Estimated by a model fitted to DFT

| Crystal | Theory | Remark | Interfacial work of separation [J/m2] |
|---|---|---|---|
| Ni$_{3}$C(11$\bar{2}$3) [R$\bar{3}$c] on top of Ru(10$\bar{1}$0) [P6$_{3}$/mmc] | ML-estimated r²SCAN+rVV10 | - | 4.47 |
| Nb(110) [Im$\bar{3}$m] on top of Ru$_{7}$B$_{3}$(11$\bar{2}$0) [P6$_{3}$mc] | ML-estimated r²SCAN+rVV10 | - | 5.95 |
| NbRu(101) [P4/mmm] on top of Sc$_{2}$C(10$\bar{1}$0) [P$\bar{3}$m1] | ML-estimated r²SCAN+rVV10 | - | 2.9 |
| Im-3m Ta(110) on I4/mmm NbGa3(112) | ML-estimated r²SCAN+rVV10 | - | 4 |
| Pm-3m ThRh3(100) on P-3m1 Ag2F(01-11) | ML-estimated r²SCAN+rVV10 | - | 2.27 |
| Al(001)/A-type sesquioxide-type La$_{2}$O$_{3}$(0001) stack | ML-estimated r²SCAN+rVV10 | this method failed a lab check: a work of adhesion's change between two substrates | 1.11 |
| Pm-3m FeRh(100) on Fm-3m YH2(110) | ML-estimated r²SCAN+rVV10 | - | 2.21 |
| W(110) [Im$\bar{3}$m] on top of InF$_{3}$(0001) [R$\bar{3}$c] | ML-estimated r²SCAN+rVV10 | this method failed a lab check: work of separation | 1.35 |
| Cu(111) [Fm$\bar{3}$m] on top of LaP(100) [Fm$\bar{3}$m] | ML-estimated r²SCAN+rVV10 | this method failed a lab check: work of separation | 1.79 |
| Nb(110) on Ta2O5(100) (B-type pentoxide structure) | ML-estimated r²SCAN+rVV10 | this method failed a lab check: a work of adhesion's change between two substrates | 2.15 |
| P-3m1 Zr5Te6(10-10) on I4/mmm Pt2Si(101) | ML-estimated r²SCAN+rVV10 | - | 1.89 |
| P4/nmm CaHI(001) on Fm-3m KH(100) | ML-estimated r²SCAN+rVV10 | - | 0.18 |
| CuS$_{2}$(110) [Pa$\bar{3}$] on top of HfGeTe$_{4}$(010) [Cmc2$_{1}$] | ML-estimated r²SCAN+rVV10 | this method failed a lab check: work of separation | 0.31 |
| Ti$_{2}$O(0001) [P$\bar{3}$m1] on top of W(110) [Pm$\bar{3}$n] | ML-estimated r²SCAN+rVV10 | - | 5.39 |
| YNiSb(110) [F$\bar{4}$3m] on top of BaHBr(001) [P4/nmm] | ML-estimated r²SCAN+rVV10 | - | 0.44 |
| SmRh(110) [Pm$\bar{3}$m] on top of Lu$_{2}$Ti$_{2}$O$_{7}$(110) [Fd$\bar{3}$m] | ML-estimated r²SCAN+rVV10 | this method failed a lab check: work of separation | 1.64 |